# ML estimates for possibly hypothetical materials (not calculations)

Y3Co2Ni (space group P4/mmm) was studied in ML-r²SCAN, where its G-modulus equals 46.4 GPa.
GaCa₄Sb (space group Pnma, no. 62) was studied in ML-PBEsol, where its G-modulus equals 19.6 GPa.